Calculated results with some random noise added

| crystal | space group | case | functional | remark | result |
|---|---|---|---|---|---|
| polar orthorhombic hafnium oxide | Pca2₁ | Mg–Ti complex (MgHf–TiHf) | approximate HSE06 | the host may rearrange around Mg_Hf–Ti_Hf(0); the host may rearrange around Mg_Hf(0) | binding energy (positive if they attract) (Mg_Hf(0) + Ti_Hf(0) → Mg_Hf–Ti_Hf(0)) 1.05 eV |
| 3C-silicon carbide | F4̄3m | vacancy–H complex (V_Si–Hᵢ) | approximate HSE06 | v_Si–H_i can rearrange into a lower defect; v_Si can rearrange into a lower defect | binding energy (positive if they attract) (v_Si(0) + H_i(-1) → v_Si–H_i(-1)) 5 eV |